Calculated results with some random noise added

According to approximate HSE06, C_O-F_O in low quartz (O₂Si) (remark: the host may rearrange around C_O–F_O(+3); C_O–F_O(+3) may not be converged) has an E_bind (isolated defects minus complex) for Fermi energy at the valence band edge of -1.21 eV.